Estimated by a model fitted to DFT

Formula & Method & Work of separation [J/m²] \\
\hline
PdSi (111)/WTe$_2$ (001) & ML-estimated r²SCAN+rVV10 & 0.98 \\
P6222 NbSi2(10-10) on P-62m Pd2Si(10-10) & ML-estimated r²SCAN+rVV10 & 3.41 \\
LaH$_2$ (111)/V$_3$Sb (111) & ML-estimated r²SCAN+rVV10 & 2.48 \\
CuInO$_2$ (01$\bar{1}$2)/ScN (100) & ML-estimated r²SCAN+rVV10 & 1.96 \\